Machine-learning estimates, not calculations

## fluorite CaF2, complex of a Ga_F substitution and the Ca vacancy
ML-HSE06 results
binding energy (Fermi level at the conduction band's bottom): -0.24 eV